Estimates, from a fitted model

# ML-estimated phononic thermal conductivity [W/m·K]; ML-estimated thermal conductivity [W/(cm K)]; ML-estimated formation enthalpy [eV atom⁻¹]
Bi2CeNa3 1.23 0.0129 -0.68
Yb9Sn4Bi9 1.50 0.060 -0.74
Cu0.01Bi2Te2.8Se0.2 0.77 0.0103 -0.17
CdK2SnTe4 0.51 0.0064 -0.72
Mn3Nb 13.5 0.106 -0.13
YbSb2Ru2 3.34 0.127 -0.58
NiPdSb 2.13 0.246 -0.38
I4/mmm Sr0.75Ba0.25Mn2Bi2 1.59 0.0182 -0.42
YMn3.24Zn14.77In3.591Pb0.399 1.93 0.132 -0.17
P-3m1 Gd3SbSnTe7 0.68 0.0055 -1.04
As2OsTe 4.34 0.051 -0.26
ORhSb2 4.83 0.105 -0.79
calcium titanium sulfide 1.36 0.0100 -1.80
Im-3 RuSSb2 4.68 0.056 -0.41
FeSe3Zr 2.40 0.0234 -1.05
SmZn2As2 3.53 0.0273 -0.78
Cmmm Ni4Sc11Si9 8.1 0.076 -0.91
La5P2Si2 2.15 0.0140 -1.15
Nb0.85CoSb0.96As0.04 4.31 0.067 -0.37
Ge2Sb6Sr5 0.91 0.0110 -0.83
F-43m OReS 36.7 0.189 -1.00
Cs2MnS2Se6Y4 1.61 0.0114 -1.96
Yb0.94Fe2.8Ru1.2Sb12.07 1.25 0.0138 -0.22
PtRhSb6 2.69 0.0293 -0.38